ML estimates for real and hypothetical materials:

Crystal  Symmetry  System  Method  Remark  Result
tetragonal Al3 Cu1 P2 Se2  P$\bar{4}$m2  N substitutional on Se  ML-HSE06  further charges may be stable  acceptor level (-/0) above E$_v$ 0.5 eV
solid solution of iodine in tantalum at a temperature of 800 K  -  -  ML-r2SCAN  -  GB segregation free energy -1.2 eV
GaP$_{0.1875}$As$_{0.8125}$/Al$_{0.9375}$Ga$_{0.0625}$As$_{0.8125}$Sb$_{0.1875}$ heterojunction, pseudomorphic on Ge(110)  -  -  ML-HSE06 + spin-orbit coupling  this method failed a lab check  valence band lineup (GaAs$_{0.8125}$P$_{0.1875}$ measured from Al$_{0.9375}$Ga$_{0.0625}$As$_{0.8125}$Sb$_{0.1875}$) 0.1 eV
Sn(100) on W5Si3(101) (W5Si3 structure)  -  -  ML-r2SCAN+rVV10  this method failed a lab check  interfacial work of separation 2.2 J/m^2
tetragonal O4 Sm1 Ta1  I$\bar{4}$  -  ML-r2SCAN  4f levels left out  predicted energy band gap 4.9 eV
tetragonal Ge2 Pd1 Zr1  P4/nmm  -  ML-PBEsol  -  compression modulus 139 GPa
orthorhombic Bi1 Co6 Pd5  Immm  -  ML-r2SCAN  -  compression modulus 162 GPa
tetragonal Al2 Be1 Ge1 N4  I$\bar{4}$  -  ML-r2SCAN  -  G-modulus 145 GPa
monoclinic Ho2 O12 S3  P2/c  N substitutional on O  ML-HSE06  further charges may be stable; 4f levels left out  acceptor level (-/0) above E$_v$ 2.8 eV
orthorhombic Gd1 O9 Sb3  Imm2  -  ML-r2SCAN  -  predicted energy band gap 2.2 eV
film of Ni(001) on PtSi(011)  -  -  ML-r2SCAN+rVV10  this method failed a lab check  interfacial work of separation 3.6 J/m^2
CuSc3O5  P3m1  (0001) surface  ML-r2SCAN+rVV10  -  surface energy σ 1.1 J/m^2